Estimates from a network trained on simulations (not first-principles results):

cubic IrHf(110) slab (Pm-3m)
functional: ML-r2SCAN
work function: 4.03 eV